Surrogate-model predictions

ML-estimated r2SCAN meta-GGA gives Fe migration by the vacancy mechanism in Ta (Im-3m) (bcc, on Ta's site, paired with a vacancy of Ta) a migration barrier of 1.22 eV.

ML-predicted r2SCAN meta-GGA gives the C–vacancy pair moving on the Se sublattice in ZnSe (No. 216) (zinc-blende, +2 charge state) a migration barrier of 1.72 eV.

ML-estimated r2SCAN meta-GGA predicts that the S–vacancy pair moving on the Ta sublattice in TaC (No. 225) (rock-salt) has a migration barrier of 5.04 eV.

ML-r2SCAN meta-GGA predicts that migration of the Ga interstitial in GeO2 (No. 136) (rutile, +3 charge state) has a migration barrier of 0.33 eV.

estimated HSE06 hybrid DFT gives Au migration by the interstitial mechanism in YOF (R-3m) (rhombohedral, charge +1) a migration barrier of 1.31 eV.

ML-r2SCAN meta-GGA gives Au migration by the interstitial mechanism in TiO2 (I41/amd) (anatase, charge +2) a migration barrier of 1.35 eV.

estimated HSE06 hybrid DFT predicts that S migration by the interstitial mechanism in InGaZnO4 (P2/m) (ordered crystalline, charge -2) has a migration barrier of 1.24 eV.

estimated r2SCAN meta-GGA gives migration of the Pd interstitial in LaAlO3 (No. 167) (rhombohedral, neutral) a migration barrier of 1.29 eV.

surrogate HSE06 hybrid DFT predicts that migration of the S interstitial in AlAs (No. 216) (zinc-blende, neutral) has a migration barrier of 1.2 eV.

estimated r2SCAN meta-GGA gives Ru migration by the interstitial mechanism in GaN (P63mc) (wurtzite, charge +1) a migration barrier of 1.22 eV.

ML-predicted HSE06 hybrid DFT gives migration of the Ni interstitial in BAs (No. 216) (zinc-blende, +2 charge state) a migration barrier of 1.77 eV.

ML-r2SCAN meta-GGA predicts that migration of the P interstitial in CdTe (No. 216) (zinc-blende, +1 charge state) has a migration barrier of 0.58 eV.

ML-r2SCAN meta-GGA gives migration of the Ta interstitial in GaAs (No. 216) (zinc-blende, +2 charge state) a migration barrier of 1.92 eV.

estimated HSE06 hybrid DFT predicts that migration of the Fe interstitial in SiO2 (No. 154) (α-quartz, neutral) has a migration barrier of 0.29 eV.

ML-estimated HSE06 hybrid DFT predicts that migration of the Cl interstitial in MgO (No. 225) (rock-salt, +1 charge state) has a migration barrier of 1.53 eV.

ML-estimated r2SCAN meta-GGA predicts that migration of the Ge interstitial in CaF2 (No. 225) (fluorite-type, neutral) has a migration barrier of 0.76 eV.